These calculated values have been blurred a little, so none is exact.

The short answer is that the approximate HSE06 hybrid DFT metastable transition level below conduction band (+7/+6) for a carbon–vacancy defect pair (C(O)–V(O)) in o-HfO₂ (Pca2₁) (remark: the host may rearrange around C_O–v_O(+6); C_O–v_O(+6) may not be converged) is about 5.13 eV.
The approximate HSE06 hybrid DFT prediction for the metastable transition level below conduction band (0/-1) of a silicon–strontium defect pair (Si(Zr)–Sr(Zr)) in m-ZrO₂ (remark: the host may rearrange around Si_Zr–Sr_Zr(0)) is about 3.19 eV.
The metastable transition level below conduction band (-1/-2) that approximate HSE06 hybrid DFT assigns to an yttrium–vacancy defect pair (Y(Hf)–V(O)) in HfO₂ (Pca2₁) is about 0.58 eV.
With exchange and correlation described by approximate HSE06 hybrid DFT, the metastable transition level below conduction band (+2/+1) for N on O's site next to Si on Hf's site in HfSiO4 (I41/amd) is 5.54 eV.
In the case of a nitrogen–silicon defect pair (N(O)–Si(La)) in hexagonal La₂O₃ (P3̄m1), the metastable transition level below conduction band (0/-1) from approximate HSE06 hybrid DFT is 0.53 eV.
As for an arsenic–arsenic defect pair (As(Ga)–As(Ga)) in zinc blende GaAs (remark: the host may rearrange around As_Ga–As_Ga(0)), the metastable transition level below conduction band (+1/0) with approximate HSE06 hybrid DFT comes out at 0.5 eV.
Using approximate HSE06 hybrid DFT, we find that the metastable transition level below conduction band (0/-1) for an aluminum–lanthanum defect pair (Al(Zr)–La(Hf)) in HfZrO₄ (Pc, ordered arrangement of the alloy atoms) (remark: the host may rearrange around Al_Zr–La_Hf(0)) is about 3.46 eV.
We report the approximate HSE06 hybrid DFT metastable transition level below conduction band (+2/+1) for nitrogen at the oxygen position in rutile SnO₂ (P4₂/mnm) as 1.93 eV.
Approximate HSE06 hybrid DFT puts the metastable transition level below conduction band (+1/0) for a boron–fluorine defect pair (B(Si)–F(C)) in 4H-SiC (P6₃mc) at 1.32 eV.
For the metastable transition level below conduction band (0/-1) for a scandium–scandium defect pair (Sc(Hf)–Sc(Hf)) in monoclinic HfO₂, the approximate HSE06 hybrid DFT value is 3.9 eV.
If you need the metastable transition level below conduction band (+2/+1) for a tungsten–oxygen defect pair (W(Hf)–Oᵢ) in monoclinic HfO₂ (remark: W_Hf–O_i(+2) is lower with its parts further apart), approximate HSE06 hybrid DFT gives about 4.0 eV.
Entry for a phosphorus–beryllium defect pair (P(N)–Beᵢ) in wurtzite GaN (remark: the host may rearrange around P_N–Be_i(0)): approximate HSE06 hybrid DFT metastable transition level below conduction band (+1/0) = 0.30 eV.
